Estimates, from a fitted model

Columns: ML-estimated bandgap [eV]; ML-estimated Debye temperature [K]; ML-estimated formation enthalpy [eV/atom]; ML-estimated melting point [K]; ML-estimated hardness H [HV]
SrS0.92Te0.08 | 4.1 306 -2.4 2381 229
Pb2SnSe5 | 0.72 158 -0.41 965 97
Cd4SiS6Co0.003Mn0.002 | 2.8 232 -0.79 1367 235
ErNO4 | 4.6 371 -1.8 1180 254
K4H10Se5N4O16 | 4.8 264 -1.0 587 114
CsCo0.9Sn0.1I3 | 2.0 108 -0.9 751 90
Ba0.92Ca0.08CdAsF | 1.6 259 -2.0 1427 288
LiAlC | 2.1 960 -0.37 1821 1293
Al2GeO5 (space group Pnnm) | 7.0 721 -2.9 1949 1096
CsTbP4S12 (space group P21) | 2.9 201 -0.77 961 182
ordered Na0.5Li3.5MgN2 | 2.7 674 -0.58 1154 541
BaMo2SeO9 | 3.1 285 -2.0 1044 360
AgF3 | 1.9 212 -1.0 505 175
Cs3Tm5O9 | 5.0 294 -3.3 2029 622
CaSiAg2Se4 (space group I-42m) | 1.7 177 -0.8 1143 161
KNdAl4Se8 (space group Fddd) | 2.8 214 -1.4 1326 277
MgGaPO5 | 6.7 528 -2.7 1609 660
Cs0.04Ag0.96Bi3S5 | 0.8 177 -0.31 1001 105
K5Cs2NdF10 | 9.0 243 -3.3 1073 86
MnBi2SSe3 | 0.41 169 -0.50 1041 112
Y4AlS9Sb | 2.1 308 -1.8 1484 375
Cs4SiS4 | 3.6 140 -1.4 999 101
KSmZnSe3 | 2.5 198 -1.6 1385 165
ZnCu0.4Cd4.6O6 | 2.3 328 -1.3 1436 461